At the ML-DFT (r2SCAN) level, Ba4InSi (C2/c) shows an ω_p of 1.5 eV.
At the ML-DFT (r2SCAN) level, Ga as a dilute alloying solute in W (tungsten) shows a solution energy E_sol (elemental solute reference) of 0.7 eV.
According to ML-DFT (r2SCAN), the (100) facet of CaBi2S4 (Pnma) has an ionization potential (IP) of 5.3 eV.
According to ML-r²SCAN+rVV10, the (12-1) facet of Tl4SnS4 (P21/c) has an ionization potential (IP) of 5.0 eV.
According to ML-DFT (r2SCAN), SrHfMg12Zn15PdAu2 (P4/nmm) has an ω_p of 4.5 eV.
At the ML-DFT (r2SCAN) level, the (0001) facet of InGa6Al5O18 (P3) shows an ionization potential (IP) of 6.9 eV.
At the ML-DFT (r2SCAN) level, the (10-10) surface of SrCo2Cu9 (P63/mmc) shows a work function φ of 3.5 eV.
According to ML-r²SCAN+rVV10, K2RbSc3Pb3Cl18 (P4) has an effective mass of electrons of 6 m_e.